Machine-learning estimates for possibly hypothetical materials (not calculations)

With ML-r2SCAN+rVV10, we obtain for Be2Al4In4Ni6Se5S15 in P21/c an estimated smallest direct gap of 0.75 eV. With ML-r2SCAN, we obtain for Th4B4Pd3Ru9 in Pm-3m a color coordinate L* of 76.5. With ML-r2SCAN, we obtain for VAl2Ge in I4/mmm a DOS at the Fermi level (SOC included) of 0.343 per eV per atom. Calculations on Ca3Y3Ge4 in Amm2 with ML-r2SCAN yield an Im ε_inter at ħω = 2 eV of 16.3.